LaIn0.5Al0.5O3/Pb0.5Sr0.5TiO3 heterojunction on a (001) SrTiO3 substrate; an ML model of a dielectric-dependent hybrid+SOC (remark: this method failed a lab check); CBO (Sr0.5Pb0.5TiO3 relative to LaAl0.5In0.5O3): -2.76 eV
amorphous Si58Al28Ti14 oxynitride with 12% N; ML-r²SCAN (remark: a learned potential made the glass); predicted electronic band gap taking tail states into account: 2.41 eV
C8H23GeN2O5 (P-1); ML-r²SCAN+rVV10; electron effective mass: 1.55 m_0
AgSbO3 (11-1) (C2/m); ML-r²SCAN+rVV10; valence band maximum below the vacuum level: 6.32 eV